Crystal & Symmetry & Case & Theory & Remark & Result \\
\hline
MgZrMnV$_3$Se$_{11}$ & P2$_1$ & (10-2) slab & ML-r2SCAN+rVV10 & - & surface energy σ 0.3 J m-2 \\
MgRh$_2$In$_2$ & Imma & - & ML-r²SCAN & - & estimated E$_g$ 0.0 eV \\
solid solution of boron in titanium at a temperature of 600 K & - & - & ML-r²SCAN & - & Gibbs free energy of grain boundary segregation -0.4 eV \\
amorphous gallium-antimony-selenium-sulfur (16 at.% Ga, 4 at.% Sb, 39 at.% Se and 41 at.% S) & - & - & an ML model of a learned potential & - & mass density (ρ) 3.6 g/cm^3 \\
AuSbO$_4$ & C2/c & (110) slab, from the bulk band edges & ML-r²SCAN & - & valence band maximum below the vacuum level 7.7 eV \\
Ni$_3$P & I-43d & - & ML-r2SCAN, quasi-harmonic to first order & - & average linear CTE at 300 K (r2SCAN) 12 ppm/°C \\
zinc (10-10) contact to single-layer antimony telluride & - & - & ML-r2SCAN+rVV10 with HSE06 band edges & this method failed a lab check & Φ$_{Bn}$ -0.1 eV \\
aluminum nitride (000-1)/Sc$_3$In interface & - & - & ML-r2SCAN with HSE06 band edges & this method failed a lab check & Φ$_{Bn}$ 0.9 eV \\
Ti$_3$Lu/a-ZrO$_2$ interface, interfacial oxygen 2 nm⁻² & - & - & ML-r²SCAN & a learned potential made the glass; this method failed a lab check & gate electrode EWF 3.5 eV \\
Zr$_7$MoO$_{16}$ & P1 & (100) slab & ML-GGA-PBEsol & - & valence band maximum below the vacuum level 5.0 eV \\
Pt & - & dilute Ti solute & ML-r²SCAN & - & E$_{sol}$ relative to the pure solute element -4.1 eV \\
P-3m1 CaZn2As2(10-11) on I41/a SrMoO4(001) & - & - & ML-r2SCAN+rVV10 & this method failed a lab check & work of separation 0.6 J m-2 \\
monolayer SnS2 on RhTe2 & - & - & ML-r2SCAN+rVV10 with HSE06 band edges & this method failed a lab check & Φ$_{Bn}$ 0.3 eV \\
aluminum (100) [Fm-3m] covered by vanadium (110) [Im-3m] & - & - & ML-r2SCAN+rVV10 & this method failed a lab check & work of separation 4.1 J m-2 \\
TlSe homobilayer & - & - & ML-r2SCAN+rVV10 & this method failed a lab check & work of separation 0.35 J m-2 \\
4H-SiC (000-1)/Nb$_5$Te$_4$ interface & - & - & ML-r²SCAN & - & specific interfacial energy 1.7 J m-2 \\
aluminum (001) on top of Ta-terminated ditantalum boride (001) (CuAl2 structure) & - & - & ML-r2SCAN+rVV10 & this method failed a lab check & work of separation 4.0 J m-2 \\
LiFeTe$_3$O$_8$ & P3m1 & - & ML-r2SCAN+U and HSE06 & - & total (electronic + ionic) dielectric constant 17 \\
Ti$_6$P$_2$N & C2/m & (40-1) slab & ML-r²SCAN & - & work function φ 3.8 eV \\
Li$_3$CaBeTlF$_8$ & Pmma & - & ML-r²SCAN & - & G 29 GPa \\
lanthanum (001) on top of sodium oxide (110) (antifluorite structure) & - & - & ML-r2SCAN+rVV10 with HSE06 band edges & - & Φ$_{Bn}$ 0.0 eV \\
CdS0.5625Se0.4375/AlAs0.5P0.5 on In0.3125Ga0.6875Sb(001) & - & - & ML-HSE06 + SOC & this method failed a lab check & electron barrier from the first layer into the second layer 0.3 eV \\
La$_2$GeS & Ama2 & - & ML-HSE & - & estimated E$_g$ 0.0 eV \\
C$_{13}$H$_{19}$Br$_2$NO & P-1 & - & ML-r2SCAN+rVV10 & - & effective mass of holes 10 mₑ \\
Ba$_2$CuSn$_2$F$_{14}$ & C2/c & - & ML-r²SCAN & - & estimated E$_g$ 1.7 eV \\
NiSb$_3$Si$_4$ & P2$_1$/m & (012) slab & an ML model of the study of adsorption in HSE06+D4 (starting from r2SCAN's structures) & - & H* adsorption energy ΔE$_{ads}$ (hybrid DFT, HSE06+D4) -0.6 eV \\
Hf$_2$N$_2$S (0001) [P-3m1] covered by palladium silicide (10-10) [P-62m] & - & - & ML-r2SCAN+rVV10 & this method failed a lab check & work of separation 1.7 J m-2 \\
LaYPd & P4/nmm & - & ML-r2SCAN+rVV10 & - & G 15 GPa \\
amorphous Si-Ta-Ca-O (cation ratio Si:Ta:Ca = 69:21:10) & - & - & ML-r2SCAN+rVV10 & a learned potential made the glass & elastic modulus 66 GPa \\
Ca$_2$Nb$_2$O$_7$ & C2/m & (100) slab & ML-r²SCAN & - & valence band maximum below the vacuum level 6.5 eV \\
SrRhRuO$_6$ & P312 & - & ML-HSE & - & estimated E$_g$ 1.0 eV \\
Na(NH$_3$)NH$_2$ & Pnma & - & ML-r²SCAN & - & total (electronic + ionic) dielectric constant 5.6 \\